Compound	Space group	System	Functional	Remark	Result
BHoGeO4	Pnma	-	ML-r²SCAN, quasi-harmonic to first order	-	r2SCAN-calculated average linear thermal expansivity at T = 300 K 6.6 10⁻⁶/K
amorphous Si89Al11 oxynitride with 33% N	-	-	ML-r²SCAN with HSE06's shift	a learned potential made the glass; this method failed a lab check	estimated Tauc gap 5.54 eV
Ti6LaO14	P21/c	(010) facet, from the bulk band edges	ML-r²SCAN	-	VBM depth below vacuum 6.99 eV
Bi(0001) on BeO(10−10) (wurtzite structure)	-	-	ML-r²SCAN+rVV10 with HSE06 band edges	-	electron Schottky barrier 5.29 eV